Surrogate-model predictions

Crystal  Method  Remark  Result
Ag3Sn (021) grown on ScAl3 (111)  ML-r²SCAN+rVV10  -  separation work 1.98 J m⁻²
Pnma CsPbBr3(010) on P-3m1 La2O2S(01-11)  ML-r²SCAN+rVV10  -  separation work 0.64 J m⁻²
NiMnSb (100) grown on hexagonal Si3N4 (10-10)  ML-r²SCAN+rVV10  this method failed a lab check: work of separation  separation work 2.34 J m⁻²
GdSb (100) grown on Ta4N5 (001)  ML-r²SCAN+rVV10  -  separation work 1.79 J m⁻²
CaZrO3 (010) grown on ZnGa2Se4 (100)  ML-r²SCAN+rVV10  -  separation work 0.49 J m⁻²
ScPd3 (100) grown on Ni (111)  ML-r²SCAN+rVV10  -  separation work 3.94 J m⁻²
interface between Sr (001) and C49-type ZrSi2 (001)  ML-r²SCAN+rVV10  this method has passed no lab check, and failed one on pairs that react  ideal work of separation (W_sep) 1.52 J m⁻²
Ca(111) on NaTaO3(120) (orthorhombic perovskite structure)  ML-r²SCAN+rVV10  this method failed a lab check: a work of adhesion's change between two substrates  ideal work of separation (W_sep) 1.36 J m⁻²
TaP (101) grown on cubic GeTe (100)  ML-r²SCAN+rVV10  this method failed a lab check: work of separation  separation work 1.71 J m⁻²
Bi2Al4O9 (010) grown on LiBr (100)  ML-r²SCAN+rVV10  -  separation work 0.25 J m⁻²
MgH2 (100) grown on CsAgO (110)  ML-r²SCAN+rVV10  -  separation work 0.28 J m⁻²
ScSi (010) grown on RuO2 (100)  ML-r²SCAN+rVV10  -  separation work 3.53 J m⁻²
P6/mmm SrAg5(10-10) on P21/c Bi2O3(010)  ML-r²SCAN+rVV10  this method failed a lab check: work of separation  separation work 0.98 J m⁻²
NbIr3 (100) grown on Sr2TiO4 (001)  ML-r²SCAN+rVV10  this method failed a lab check: work of separation  separation work 2.53 J m⁻²
PrH2 (110) grown on ScAs (100)  ML-r²SCAN+rVV10  -  separation work 1.23 J m⁻²
Mo (110) grown on TaSi2 (0001)  ML-r²SCAN+rVV10  -  separation work 4.92 J m⁻²
P213 CoSi(100) on Fm-3m KH(100)  ML-r²SCAN+rVV10  this method failed a lab check: work of separation  separation work 0.76 J m⁻²
Ni3Si (110) grown on YPd3 (100)  ML-r²SCAN+rVV10  -  separation work 3.61 J m⁻²
TiH2 (101) grown on NaCl (110)  ML-r²SCAN+rVV10  this method failed a lab check: work of separation  separation work 0.37 J m⁻²
Pt5Se4 (001) grown on NdCd (111)  ML-r²SCAN+rVV10  -  separation work 2.71 J m⁻²
NbB (111) grown on BaHCl (001)  ML-r²SCAN+rVV10  this method failed a lab check: work of separation  separation work 0.7 J m⁻²
P63/mmc Ta2AlC(0001) on Pn-3m SiC2N4(111)  ML-r²SCAN+rVV10  this method failed a lab check: work of separation  separation work 2.14 J m⁻²
Mo3Si (111) grown on Sb2TeSe2 (0001)  ML-r²SCAN+rVV10  this method failed a lab check: work of separation  separation work 2.57 J m⁻²
InSe (0001) (P63/mmc) grown on Ba2ZnBi2 (011)  ML-r²SCAN+rVV10  -  separation work 0.41 J m⁻²
interface between AgMg (110) and rock salt-type MgO (001)  ML-r²SCAN+rVV10  this method failed a lab check: a work of adhesion's change between two substrates  ideal work of separation (W_sep) 0.55 J m⁻²
AuSn (10-10) grown on Nb (100)  ML-r²SCAN+rVV10  -  separation work 3.24 J m⁻²
Cmcm Pd3Te2(110) on P63/mmc WB2(0001)  ML-r²SCAN+rVV10  -  separation work 3.85 J m⁻²
Re(0001) on O-ended PtCoO2(0001) (delafossite structure)  ML-r²SCAN+rVV10  this method has passed no lab check, and failed one on pairs that react  ideal work of separation (W_sep) 3.8 J m⁻²
Pmc21 InGaN2(010) [wurtzite (10-10)] on I4/mmm Bi2O2Se(103)  ML-r²SCAN+rVV10  -  separation work 1.26 J m⁻²
ErMg (100) grown on TaRu (110)  ML-r²SCAN+rVV10  -  separation work 3.35 J m⁻²
NaF (100) grown on AgI (110)  ML-r²SCAN+rVV10  -  separation work 0.19 J m⁻²
Na2S (111) grown on rhombohedral Al2O3 (0001)  ML-r²SCAN+rVV10  -  separation work 2 J m⁻²